## Ag1 Cl6 Rb1 Ru1 (C2, monoclinic)
ML-r²SCAN+rVV10 results
separation between the lowest conduction band and the next one of the same spin: 0.02 eV

## Ba1 La2 N1 Ru1 (P4/mmm, tetragonal)
ML-DFT-r2SCAN results
ρλ product along the best axis: 14.9 ×10⁻¹⁶ Ω m²